Estimated by a model fitted to DFT

Crystal  Method  Remark  W_sep [J/m2]
Im-3m K(100) on P63/mcm Nb5N6(10-10)  estimated r²SCAN+rVV10  -  1.2
ZrSi(210)/Cu(001) interface  estimated r²SCAN+rVV10  this method has passed no lab check, and failed one on pairs that react  3